# ML estimates for real and hypothetical materials (not calculations)

[ML-r²SCAN] non-crystalline Si-Al-O-N (cation ratio Si:Al = 96:4, N/(N+O) = 0.27) (remark: a learned potential made the glass): formation energy per atom = -2.31 eV per atom
[ML-r²SCAN] amorphous Si58Al23Y19 oxide (remark: a learned potential made the glass): formation energy per atom = -3.13 eV per atom
[ML-r2SCAN+D3] amorphous Ge43Ga10S38Se9 (remark: a learned potential made the glass): formation energy per atom = -0.22 eV per atom
[ML-r²SCAN] non-crystalline MgAlTaOx (Mg:Al:Ta = 55:27:18) (remark: a learned potential made the glass): formation energy per atom = -2.96 eV per atom
[ML-r2SCAN+D3] amorphous Ge24As7Se69 (remark: a learned potential made the glass): formation energy per atom = -0.13 eV per atom
[ML-r²SCAN] non-crystalline Ga-Al-Ti-O-N (cation ratio Ga:Al:Ti = 70:18:12, N/(N+O) = 0.3) (remark: a learned potential made the glass): formation energy per atom = -1.99 eV per atom
[ML-r2SCAN+D3] non-crystalline Ge–Si–Te (29 at.% Ge, 17 at.% Si and 54 at.% Te) (remark: a learned potential made the glass): formation energy per atom = 0.06 eV per atom
[ML-r²SCAN] amorphous Ge oxynitride with 27% N (remark: a learned potential made the glass): formation energy per atom = -1.61 eV per atom
[ML-r2SCAN+D3] non-crystalline As–Te–Se (32 at.% As, 43 at.% Te and 25 at.% Se) (remark: a learned potential made the glass): formation energy per atom = 0.07 eV per atom
[ML-r²SCAN] amorphous Si88La12 oxynitride with 40% N (remark: a learned potential made the glass): formation energy per atom = -2.19 eV per atom
[ML-r2SCAN+D3] non-crystalline As–Sb–Te–S (35 at.% As, 14 at.% Sb, 38 at.% Te and 13 at.% S) (remark: a learned potential made the glass): formation energy per atom = 0.04 eV per atom
[ML-r²SCAN] non-crystalline Te-Mg-O-N (cation ratio Te:Mg = 77:23, N/(N+O) = 0.32) (remark: a learned potential made the glass): formation energy per atom = -1.28 eV per atom
[ML-r²SCAN] amorphous Si56Y44 oxynitride with 35% N (remark: a learned potential made the glass): formation energy per atom = -2.62 eV per atom
[ML-r²SCAN] non-crystalline silicon tantalum yttrium oxide (Ta/(Si+Ta+Y) = 0.04, Y/(Si+Ta+Y) = 0.03) (remark: a learned potential made the glass): formation energy per atom = -2.95 eV per atom
[ML-r2SCAN+D3] amorphous Ge21As5S74 (remark: a learned potential made the glass): formation energy per atom = -0.17 eV per atom
[ML-r²SCAN] non-crystalline Si-Ti-O-N (cation ratio Si:Ti = 76:24, N/(N+O) = 0.22) (remark: a learned potential made the glass): formation energy per atom = -2.46 eV per atom